Learned estimates of DFT results for possibly hypothetical materials (not simulated directly).

## AuBrF2 (No. 52)
ML-r²SCAN+rVV10 results
conduction-band effective mass: 1.62 m₀

## SrLaCaTaO6 (No. 7), Mn dopant on a Ta site
ML-HSE06 results
remark: further charges may be stable
(0/+1) thermodynamic transition level above the valence band edge: 0.58 eV

## Ba2Ga6O11 (Pnnm), (100) surface
an ML model of the study of adsorption in HSE06 (starting from r²SCAN's structures) results
DFT-HSE06 adsorption energy of atomic sulfur: 0.20 eV

## Mn13Pd3(010) (No. 38)
ML-r2SCAN results
specific surface energy: 1.64 J/m2

## titanium (Ti) (No. 194), isolated Ni impurity
ML-r2SCAN results
solution energy referenced to the solute's elemental chemical potential: 0.26 eV

## Sr2YBiO6 (No. 201)
ML-r2SCAN results
formation energy from the elements: -2.65 eV atom⁻¹

## LaZrTiIn2Pt2 (No. 99), neutral vacant In site, In-rich conditions
ML-r2SCAN results
formation energy: 2.12 eV

## Na4SiSe4(013) (No. 62), from the bulk band edges
ML-r2SCAN results
ionisation energy: 4.60 eV